Estimates for ideal, clean interfaces

Compound; Functional; Remark; Separation work [J m-2]
P4/mmm TiAl(101) on P6/mmm BaAg5(0001); ML-estimated r2SCAN+rVV10; -; 2.61
rhombohedral RbPrSe2(10-11) with a tetragonal Ti5Se4(110) overlayer; ML-estimated r2SCAN+rVV10; this method failed a lab check: work of separation; 0.43